Estimated by a model fitted to DFT

Crystal, Space group, Case, Theory, Result
cubic GaAs, -, Se_As-O_As complex, ML-predicted HSE06 hybrid DFT, association energy (> 0 is attractive) for Fermi energy at the valence band edge -0.15 eV
monoclinic InGaZnO4, "P2/m, #10", "Ge_Zn-Ge_In complex, ordered alloy structure", surrogate HSE06 hybrid DFT, association energy (> 0 is attractive) for Fermi energy at the valence band edge -0.56 eV
cubic Sc2O3, Ia-3, B on Sc's site next to Ti on Sc's site, ML-predicted HSE06 hybrid DFT, association energy (> 0 is attractive) for (B_Sc-Ti_Sc)⁰ from B_Sc⁰ + Ti_Sc⁰ 0.35 eV
4H-SiC, -, Ru_C-As_Si complex, ML-estimated HSE06 hybrid DFT, association energy (> 0 is attractive) for (As_Si-Ru_C)⁰ from As_Si⁺ + Ru_C⁻ 1.34 eV